Estimated by a model fitted to DFT

Crystal  Symmetry  System  Method  Result
monoclinic ZrO2  -  complex formed by C on the O site and Sn on the Zr site  ML-HSE06 hybrid DFT  complex binding energy (positive = bound) for C_{O} (q = +4) + Sn_{Zr} (q = 0) → (C_{O}-Sn_{Zr}) (q = +4) 1.09 eV
alpha-quartz SiO2  P3221  C on Si's site next to I on O's site  estimated HSE06 hybrid DFT  complex binding energy (positive = bound) for neutral defects 1.97 eV
zinc-blende GaSb  F-43m  complex formed by Nb on the Ga site and interstitial vanadium  ML-HSE06 hybrid DFT  complex binding energy (positive = bound) for Fermi energy at mid-gap 0.31 eV
InGaZnO4  P2/m  complex formed by antisite Ga on the Zn sublattice and Sc on the Ga site, an ordered alloy  estimated HSE06 hybrid DFT  complex binding energy (positive = bound) for Ga_{Zn} (q = +1) + Sc_{Ga} (q = 0) → (Ga_{Zn}-Sc_{Ga}) (q = +1) 0.04 eV
β-Ga2O3  C2/m  Cl on O's site next to interstitial Li  ML-estimated HSE06 hybrid DFT  complex binding energy (positive = bound) for Fermi energy at the conduction band edge -0.35 eV
ceria (CeO2)  Fm-3m  Sb on Ce's site next to interstitial Fe  ML-predicted HSE06 hybrid DFT  complex binding energy (positive = bound) for neutral defects 0.94 eV
ordered Hf0.5Zr0.5O2  Pc  complex formed by Y on the Hf site and interstitial Cr, an ordered alloy  estimated HSE06 hybrid DFT  complex binding energy (positive = bound) for Fermi energy at mid-gap 0.53 eV
4H-SiC  -  complex formed by As on the Si site and Mg on the Si site  ML-predicted HSE06 hybrid DFT  complex binding energy (positive = bound) for As_{Si} (q = +1) + Mg_{Si} (q = -1) → (As_{Si}-Mg_{Si}) (q = 0) 0.55 eV
bixbyite Y2O3  -  complex formed by Ga on the Y site and an O self-interstitial  ML-estimated HSE06 hybrid DFT  complex binding energy (positive = bound) for Ga_{Y} (q = 0) + O_{i} (q = 0) → (Ga_{Y}-O_{i}) (q = 0) 0.5 eV
zinc-blende ZnS  F-43m  Na on Zn's site next to interstitial Li  ML-HSE06 hybrid DFT  complex binding energy (positive = bound) for Na_{Zn} (q = -1) + Li_{i} (q = +1) → (Na_{Zn}-Li_{i}) (q = 0) 0.68 eV
HfSiO4  I41/amd  complex formed by Al on the Si site and Lu on the Si site  estimated HSE06 hybrid DFT  complex binding energy (positive = bound) for Fermi energy at the conduction band edge -0.37 eV
diamond cubic Si  -  complex formed by interstitial C and interstitial Fe  estimated HSE06 hybrid DFT  complex binding energy (positive = bound) for neutral defects 1.5 eV
c-BN  -  complex formed by Ga on the B site and interstitial Li  ML-predicted HSE06 hybrid DFT  complex binding energy (positive = bound) for Ga_{B} (q = 0) + Li_{i} (q = +1) → (Ga_{B}-Li_{i}) (q = +1) 0.27 eV
ZrSiO4  I41/amd  complex formed by Mo on the Zr site and Sc on the Zr site  ML-predicted HSE06 hybrid DFT  complex binding energy (positive = bound) for Mo_{Zr} (q = -1) + Sc_{Zr} (q = -1) → (Mo_{Zr}-Sc_{Zr}) (q = -2) -0.26 eV
wurtzite ZnO  -  complex formed by Ca on the Zn site and Sc on the Zn site  ML-estimated HSE06 hybrid DFT  complex binding energy (positive = bound) for Fermi energy at mid-gap 0.06 eV
monoclinic HfO2  P21/c  complex formed by Cu on the Hf site and an O self-interstitial  surrogate HSE06 hybrid DFT  complex binding energy (positive = bound) for neutral defects 1.54 eV
wurtzite AlN  -  complex formed by Ca on the Al site and Na on the Al site  ML-estimated HSE06 hybrid DFT  complex binding energy (positive = bound) for Ca_{Al} (q = -1) + Na_{Al} (q = -1) → (Ca_{Al}-Na_{Al}) (q = -2) -0.15 eV
hexagonal GaN  -  complex formed by S on the N site and interstitial Na  ML-estimated HSE06 hybrid DFT  complex binding energy (positive = bound) for neutral defects -0.42 eV
bixbyite In2O3  Ia-3  complex formed by F on the O site and Ta on the In site  ML-estimated HSE06 hybrid DFT  complex binding energy (positive = bound) for F_{O} (q = +1) + Ta_{In} (q = +2) → (F_{O}-Ta_{In}) (q = +3) -0.84 eV
zinc-blende Si0.5Ge0.5  F-43m  complex formed by S on the Ge site and Sn on the Ge site, an ordered alloy  estimated HSE06 hybrid DFT  complex binding energy (positive = bound) for S_{Ge} (q = +1) + Sn_{Ge} (q = 0) → (S_{Ge}-Sn_{Ge}) (q = +1) 0.11 eV
rutile GeO2  P42/mnm  As on O's site next to C on O's site  estimated HSE06 hybrid DFT  complex binding energy (positive = bound) for neutral defects 2.14 eV
α-SnO  P4/nmm  complex formed by Ga on the Sn site and Te on the O site  surrogate HSE06 hybrid DFT  complex binding energy (positive = bound) for Ga_{Sn} (q = 0) + Te_{O} (q = 0) → (Ga_{Sn}-Te_{O}) (q = 0) 0.48 eV
α-Ge  -  complex formed by P at a substitutional site and interstitial C  ML-estimated HSE06 hybrid DFT  complex binding energy (positive = bound) for P_{Ge} (q = +1) + C_{i} (q = 0) → (P_{Ge}-C_{i}) (q = +1) 0.57 eV
CuAu-I ordered In0.5Ga0.5As  P-4m2  complex formed by Mg on the Ga site and Na on the In site, an ordered alloy  ML-HSE06 hybrid DFT  complex binding energy (positive = bound) for Mg_{Ga} (q = -1) + Na_{In} (q = 0) → (Mg_{Ga}-Na_{In}) (q = -1) 0.11 eV